Estimates, from a fitted model

The tabulated ML-estimated bandgap of In0.84Fe1.16O3 is 1.81 eV.